Estimated by a model fitted to DFT

ML-predicted r2SCAN+rVV10 gives I4/m Ti4O5(001) on Pm-3m RuAl(100) a work of separation (WoS) of 5.3 J m-2.

ML-predicted r2SCAN+rVV10 gives cubic Cu3NbSe4(110) with a cubic Rb2S(110) overlayer a work of separation (WoS) of 1.2 J m-2.

ML-predicted r2SCAN+rVV10 predicts that rhombohedral Ga2O3(01-12) with a trigonal SrZn2P2(0001) overlayer has a work of separation (WoS) of 1.2 J m-2.

ML-predicted r2SCAN+rVV10 predicts that trigonal Nd2O2Se(01-11) with an orthorhombic Y3Ge4(001) overlayer (remark: this method failed a lab check: work of separation) has a work of separation (WoS) of 1 J m-2.